Task: estimate the ML-r2SCAN+rVV10 result for amorphous Si51B44Sr5 oxynitride with 30% N (remark: a learned potential made the glass).
Answer: Young's modulus 76 GPa

Q: What does ML-r2SCAN+rVV10 give for amorphous Se60Si25In15 oxide (remark: a learned potential made the glass)?
A: The Young's modulus is 45.8 GPa.

Q: What does ML-r2SCAN+rVV10 give for amorphous B61Si25Zn14 oxynitride with 34% N (remark: a learned potential made the glass)?
A: The Young's modulus is 72 GPa.

Q: What does ML-r2SCAN+rVV10 give for amorphous P44B23H22N11 at 2.382 g/cm³ (remark: a learned potential made the glass)?
A: The Young's modulus is 127 GPa.

Task: estimate the ML-r2SCAN+rVV10 result for amorphous Al78Sb22 oxide (remark: a learned potential made the glass).
Answer: Young's modulus 151 GPa

Q: What does ML-r2SCAN+rVV10 give for amorphous AlBCN (atomic ratio Al:B:C:N = 7:32:37:24, 2.765 g/cc) (remark: a learned potential made the glass)?
A: The Young's modulus is 362 GPa.

Q: What does ML-r2SCAN give for amorphous GeN (atomic ratio Ge:N = 37:63) (remark: a learned potential made the glass; the modulus is about 15% above a fully relaxed glass's)?
A: The Young's modulus is 108 GPa.

Task: estimate the ML-r2SCAN+rVV10 result for amorphous Sb54Sn32Ga14 oxide (remark: a learned potential made the glass).
Answer: Young's modulus 103 GPa

Q: What does ML-r2SCAN+rVV10 give for amorphous Bi$_{26.3}$Ti$_{7.1}$Ta$_{3.7}$O$_{62.9}$ (remark: a learned potential made the glass)?
A: The Young's modulus is 57 GPa.

Q: What does ML-r2SCAN+rVV10 give for amorphous Ta60Cu40 oxide (remark: a learned potential made the glass)?
A: The Young's modulus is 88 GPa.

Q: What does ML-r2SCAN+rVV10 give for amorphous GeTeSe (atomic ratio Ge:Te:Se = 23:23:54) (remark: a learned potential made the glass)?
A: The Young's modulus is 15.2 GPa.

Q: What does ML-r2SCAN+rVV10 give for amorphous S89Sr11 oxide (remark: a learned potential made the glass)?
A: The Young's modulus is 39.8 GPa.

Q: What does ML-r2SCAN+rVV10 give for amorphous Si$_{23}$In$_{5.8}$B$_{2.7}$Nb$_{2.7}$O$_{65.7}$ (remark: a learned potential made the glass)?
A: The Young's modulus is 61 GPa.

Q: What does ML-r2SCAN+rVV10 give for amorphous Ta$_{26.11}$Te$_{1.72}$W$_{0.86}$O$_{71.31}$ (remark: a learned potential made the glass)?
A: The Young's modulus is 87 GPa.

Task: estimate the ML-r2SCAN+rVV10 result for amorphous AgSe (atomic ratio Ag:Se = 44:56) (remark: a learned potential made the glass).
Answer: Young's modulus 33.8 GPa

Q: What does ML-r2SCAN+rVV10 give for amorphous In35Ge29Ga24Si12 oxide (remark: a learned potential made the glass)?
A: The Young's modulus is 90 GPa.

Task: estimate the ML-r2SCAN+rVV10 result for amorphous In$_{29.7}$Zn$_{6.2}$Al$_{5.4}$O$_{58.8}$ (remark: a learned potential made the glass).
Answer: Young's modulus 109 GPa

Task: estimate the ML-r2SCAN+rVV10 result for amorphous MgSiAsSb (atomic ratio Mg:Si:As:Sb = 45:29:16:10) (remark: a learned potential made the glass).
Answer: Young's modulus 58 GPa

Task: estimate the ML-r2SCAN+rVV10 result for amorphous HfSiAsS (atomic ratio Hf:Si:As:S = 13:35:12:40) (remark: a learned potential made the glass).
Answer: Young's modulus 41.1 GPa

Task: estimate the ML-r2SCAN+rVV10 result for amorphous GeSiTe (atomic ratio Ge:Si:Te = 47:33:20) (remark: a learned potential made the glass).
Answer: Young's modulus 65 GPa

Task: estimate the ML-r2SCAN+rVV10 result for amorphous Hf$_{24.1}$La$_{9.7}$Ge$_{5.1}$O$_{37.3}$N$_{23.8}$ (remark: a learned potential made the glass).
Answer: Young's modulus 122 GPa

Task: estimate the ML-r2SCAN+rVV10 result for amorphous AsSeS (atomic ratio As:Se:S = 49:28:23) (remark: a learned potential made the glass).
Answer: Young's modulus 15.7 GPa

Task: estimate the ML-r2SCAN+rVV10 result for amorphous Sn61In28Ag11 oxide (remark: a learned potential made the glass).
Answer: Young's modulus 114 GPa

Q: What does ML-r2SCAN+rVV10 give for amorphous Si$_{18.2}$Ba$_{9.5}$Ti$_{8.8}$O$_{63.5}$ (remark: a learned potential made the glass)?
A: The Young's modulus is 61 GPa.